Machine-learning estimates, not calculations

Calculations on monoclinic Cu6Sn5(110) grown on orthorhombic NbB(001) with ML-estimated r²SCAN+rVV10 yield a work of separation of 3.1 J m-2.